Machine-learning estimates, not calculations

| crystal | method | remark | W_sep [J/m2] |
|---|---|---|---|
| orthorhombic YGe3(010)/cubic SrTiO3(110) interface | ML-predicted r2SCAN+rVV10 | this method failed a lab check: work of separation | 1.5 |
| monoclinic Ni3Sn4(001)/orthorhombic BaPd(010) interface | ML-predicted r2SCAN+rVV10 | - | 1.24 |
| ζ-Fe2N-type V2C(010)/cubic Ca3BiN(110) interface | ML-predicted r2SCAN+rVV10 | this method failed a lab check: work of separation | 1.55 |
| NiAl(110) coating on Mo2C(101) | ML-predicted r2SCAN+rVV10 | this method has passed no lab check, and failed one on pairs that react | 3.21 |